monoclinic In3SiIr5Pt15 in C2/m, No. 12
functional: ML-DFT-r2SCAN
second-order elastic constant C12: 206 GPa

Th3PtO8 in P-1
functional: ML-DFT-r2SCAN
second-order elastic constant C12: 121 GPa

orthorhombic YAuZn in Pnma, No. 62
functional: ML-DFT-r2SCAN
second-order elastic constant C12: 69 GPa

cubic Ta3V2WC in Fd-3m, No. 227
functional: ML-DFT-r2SCAN
second-order elastic constant C12: 169 GPa

La3Y4ScTe12 in R-3m
functional: ML-DFT-r2SCAN
second-order elastic constant C12: 28 GPa

monoclinic AlSr2Te4 in P21/c, No. 14
functional: ML-r²SCAN+rVV10
second-order elastic constant C12: 20 GPa

monoclinic LaRhAl2 in C2/m, No. 12
functional: ML-DFT-r2SCAN
second-order elastic constant C12: 59 GPa

monoclinic Zr3Ti3AsAu2C3 in Cm, No. 8
functional: ML-DFT-r2SCAN
second-order elastic constant C12: 102 GPa

orthorhombic Ag2TiF5 in Pnma, No. 62
functional: ML-r²SCAN+U
second-order elastic constant C12: 55 GPa

cubic Mg2PtCu in Fm-3m, No. 225
functional: ML-DFT-r2SCAN
second-order elastic constant C12: 101 GPa

triclinic K6Pa2Mo4O21 in P-1, No. 2
functional: ML-DFT-r2SCAN
second-order elastic constant C12: 22 GPa

TaNb2VN in P4/mmm
functional: ML-DFT-r2SCAN
second-order elastic constant C12: 152 GPa

tetragonal AgPN2 in I-42d, No. 122
functional: ML-DFT-r2SCAN
second-order elastic constant C12: 133 GPa

Y12Ga4Co3Ni48 in Im-3
functional: ML-DFT-r2SCAN
second-order elastic constant C12: 113 GPa

Mg11AgAu6 in C2/m
functional: ML-DFT-r2SCAN
second-order elastic constant C12: 56 GPa

monoclinic Zn24V15SbO64 in Cm, No. 8
functional: ML-DFT-r2SCAN
second-order elastic constant C12: 84 GPa

orthorhombic SrMoF3 in Pnna, No. 52
functional: ML-DFT-r2SCAN
second-order elastic constant C12: 37 GPa

tetragonal Ca2Ni4As3P in P-4m2, No. 115
functional: ML-DFT-r2SCAN
second-order elastic constant C12: 69 GPa

tetragonal SnNi5Ag4 in P4/mmm, No. 123
functional: ML-DFT-r2SCAN
second-order elastic constant C12: 106 GPa

monoclinic La4SiSb in C2/c, No. 15
functional: ML-DFT-r2SCAN
second-order elastic constant C12: 29 GPa

triclinic ScY12In3 in P-1, No. 2
functional: ML-DFT-r2SCAN
second-order elastic constant C12: 32 GPa

HoErGa2Au2 in P3m1
functional: ML-DFT-r2SCAN
second-order elastic constant C12: 83 GPa

monoclinic C12H8CoCuN8O4 in C2/c, No. 15
functional: ML-r²SCAN+rVV10
second-order elastic constant C12: 18 GPa

Sr3MgNb2O9 in P-3m1
functional: ML-DFT-r2SCAN
second-order elastic constant C12: 86 GPa